Estimates from a network trained on simulations (not first-principles results).

crystal & space group & method & result \\
\hline
rhombohedral Co1 Mn2 Sb4 Zn2 & R-3m & ML-r2SCAN & volume 21 Å3/atom \\
orthorhombic In3 Se10 Sn3 Sr6 Te5 & Cmc21 & ML-r²SCAN+rVV10 & cohesive energy Ec 3.8 eV per atom \\
PtCoO2 (01-12) [R-3m] with a TaNi2 (001) [I4/mmm] overlayer & - & ML-r²SCAN+rVV10 & shortest interfacial contact distance 1.9 Å \\
trigonal Cu13 Ga2 & P-3m1 & ML-r2SCAN & rms Fermi velocity ⟨v_F²⟩^(1/2) 9 ×10⁵ m/s \\